# Machine-learning estimates for real and hypothetical materials

Task: estimate the ML-r2SCAN result for ScNb2Ga5Sn3Rh (P3m1).
Answer: interband ε2 (5 eV) 11.7

Task: estimate the ML-r2SCAN result for Pt8Cd3 (R-3m).
Answer: interband ε2 (5 eV) 5.37

Q: What does ML-r2SCAN give for RaMg2SIn (I4mm)?
A: The interband ε2 (5 eV) is 4.24.

Q: What does ML-r2SCAN give for HfMnGa6 (P-6m2)?
A: The interband ε2 (5 eV) is 10.4.